ML-r²SCAN predicts that BaCaBiSbO6 in No. 2 has a shear modulus of 57 GPa. ML-r2SCAN+U predicts that beryllium molybdate in No. 13 has a shear modulus of 58 GPa. ML-r²SCAN predicts that Ba3CoGe4Rh in No. 146 has a shear modulus of 25 GPa. ML-r2SCAN+rVV10 predicts that NbWSeS3 in Pm has a shear modulus of 35 GPa. ML-r²SCAN gives Hf2Ni3Si5 in No. 72 a shear modulus of 80 GPa. ML-r²SCAN predicts that Sr5Pu3Al2W3O23 in No. 2 has a shear modulus of 78 GPa. ML-r²SCAN gives Zr6InSb in Pm-3 a shear modulus of 45 GPa. ML-r²SCAN gives Tm2LuZrP3O14 in No. 4 a shear modulus of 63 GPa. ML-r²SCAN predicts that Ni3CuGa2 in No. 123 has a shear modulus of 54 GPa. ML-r2SCAN+U predicts that NiSnSeO6 in No. 163 has a shear modulus of 96 GPa. ML-r²SCAN predicts that Tb5CoBi2 in No. 62 has a shear modulus of 32 GPa. ML-r2SCAN+rVV10 predicts that Y4Gd2O9 in No. 14 has a shear modulus of 68 GPa.